# ML estimates for real and hypothetical materials (not calculations)

Within ML-r2SCAN, amorphous SiO2/HfO2 with an oxide layer of 50% Ac and 50% Sn (remark: a learned potential made the glass; this method failed a lab check; the HfO2 is largely crystalline) is found to have a V_t shift of -0.401 V. a stack with a mixed oxide of barium (50%) and strontium (50%) between amorphous SiO2 and amorphous HfO2 was studied in ML-r2SCAN (remark: a learned potential made the glass; this method failed a lab check; the HfO2 is largely crystalline), where its V_t shift equals -1.289 V. amorphous SiO2/HfO2 with an oxide layer of 50% Be and 50% Ta was studied in ML-r2SCAN (remark: a learned potential made the glass; this method failed a lab check; the HfO2 is largely crystalline), where its V_t shift equals 0.017 V. Within ML-r2SCAN, a stack with a mixed oxide of germanium (50%) and scandium (50%) between amorphous SiO2 and amorphous HfO2 (remark: a learned potential made the glass; this method failed a lab check; the HfO2 is largely crystalline) is found to have a V_t shift of -0.090 V. SiO2/HfO2 (amorphous, dipole layer: Ga oxide) was studied in ML-r2SCAN (remark: a learned potential made the glass; this method failed a lab check; the HfO2 is largely crystalline), where its V_t shift equals 0.134 V. Within ML-r2SCAN, amorphous SiO2/HfO2 with an oxide layer of Y, at 3.6×10¹⁴ cations/cm² (remark: a learned potential made the glass; this method failed a lab check; the HfO2 is largely crystalline) is found to have a V_t shift of -0.389 V. amorphous SiO2/HfO2 with an oxide layer of 75% Cs and 25% Y was studied in ML-r2SCAN (remark: a learned potential made the glass; this method failed a lab check; the HfO2 is largely crystalline), where its V_t shift equals -1.790 V. a stack with a mixed oxide of barium (50%) and zirconium (50%) between amorphous SiO2 and amorphous HfO2 was studied in ML-r2SCAN (remark: a learned potential made the glass; this method failed a lab check; the HfO2 is largely crystalline), where its V_t shift equals -0.860 V. Within ML-r2SCAN, a stack with a mixed oxide of cesium (50%) and scandium (50%) between amorphous SiO2 and amorphous HfO2 (remark: a learned potential made the glass; this method failed a lab check; the HfO2 is largely crystalline) is found to have a V_t shift of -1.089 V. the amorphous SiO2/HfO2 interface with 3.6×10¹⁴ samarium atoms per cm² added as an oxide layer was studied in ML-r2SCAN (remark: a learned potential made the glass; this method failed a lab check; the HfO2 is largely crystalline), where its V_t shift equals -0.492 V. amorphous SiO2/HfO2 with an oxide layer of Ge, at 10.9×10¹⁴ cations/cm² was studied in ML-r2SCAN (remark: a learned potential made the glass; this method failed a lab check; the HfO2 is largely crystalline), where its V_t shift equals -0.060 V. Within ML-r2SCAN, a stack with a mixed oxide of barium (75%) and uranium (25%) between amorphous SiO2 and amorphous HfO2 (remark: a learned potential made the glass; this method failed a lab check; the HfO2 is largely crystalline) is found to have a V_t shift of -0.906 V. a stack with a mixed oxide of aluminum (75%) and radium (25%) between amorphous SiO2 and amorphous HfO2 was studied in ML-r2SCAN (remark: a learned potential made the glass; this method failed a lab check; the HfO2 is largely crystalline), where its V_t shift equals -0.332 V. a stack with a mixed oxide of titanium (75%) and uranium (25%) between amorphous SiO2 and amorphous HfO2 was studied in ML-r2SCAN (remark: a learned potential made the glass; this method failed a lab check; the HfO2 is largely crystalline), where its V_t shift equals -0.181 V. Within ML-r2SCAN, a stack with a mixed oxide of indium (75%) and cerium (25%) between amorphous SiO2 and amorphous HfO2 (remark: a learned potential made the glass; this method failed a lab check; the HfO2 is largely crystalline) is found to have a V_t shift of -0.244 V. a stack with a mixed oxide of lanthanum (75%) and barium (25%) between amorphous SiO2 and amorphous HfO2 was studied in ML-r2SCAN (remark: a learned potential made the glass; this method failed a lab check; the HfO2 is largely crystalline), where its V_t shift equals -0.889 V.